Rough figures, taken from calculations and perturbed at random

wurtzite GaN, nearest-neighbour configuration of one Be atom in place of a host Ga atom and the Ge_Ga substitutional defect by approximate HSE06 -> Fermi-level-dependent binding energy at the conduction band's bottom 0.71 eV
beta-Ga2O3 [C2/m], 1NN complex of substitutional Ti on the Ga site with the Zn-on-Ga substitution by approximate HSE06 -> E_B (neutral) 3.46 eV
monoclinic HfO2 [P21/c], substitutional C on the O site paired with one Ti atom in place of a host Hf atom at nearest-neighbour distance by approximate HSE06 -> energy released by the reaction C_O(-2) + Ti_Hf(0) → C_O–Ti_Hf(-2) 0.65 eV
alpha-quartz SiO2 [P3221], F_O-Zr_Si complex by approximate HSE06 -> complex binding energy with E_F at the valence band's top 1.18 eV
diamond cubic Si, nearest-neighbour configuration of Se occupying one Si site and a single As atom replacing Si by approximate HSE06 -> binding energy evaluated at mid-gap 0.54 eV
TiC [Fm-3m], Pd(Ti) diffusing via V(Ti), rock-salt by approximate r2SCAN (remark: The search reached its limit of time before it had tried every likely hop, so a lower path is likelier than usual; The C atoms round a vacancy of Ti can bond to each other in many ways, of which a search meets only some) -> diffusion barrier (in all three dimensions) 6.56 eV
bixbyite Y2O3, nearest-neighbour pair of the Al-on-Y substitution and Al on the Y sublattice by approximate HSE06 (remark: the host may rearrange around Al_Y–Al_Y(+2)) -> +2/+1 level, VBM-referenced 0.58 eV
zircon-type HfSiO4, F substituting for O paired with an O vacancy by approximate HSE06 (remark: the host may rearrange around F_O(-1)) -> energy lowering upon pairing, F_O(-1) + v_O(-1) → F_O–v_O(-2) 0.47 eV
NiSi2, Zr_Ni-V_Ni pair, fluorite-type by approximate r2SCAN (remark: In r2SCAN the search met a form with two or more host atoms on other elements' sites, 2.4 eV under the path's top; The r2SCAN search in 96 sites also met a path whose top is at only about 3.2 eV) -> long-range migration barrier (at least along [0 1 1]) 3.77 eV
bixbyite In2O3 [Ia-3], Ga_In substitutional defect and the Ti-on-In substitution on neighbouring sites by approximate HSE06 -> complex binding energy for total charge +2 0.48 eV
zinc-blende GaAs [F-43m], Ga at an As site paired with a Li atom at an interstitial site by approximate HSE06 -> binding energy for E_F pinned at the valence band's top 0.24 eV
2H-MoS2 [P63/mmc], Cl on S's site next to interstitial H by approximate HSE06 -> 0/-1 level below the conduction band minimum 0.54 eV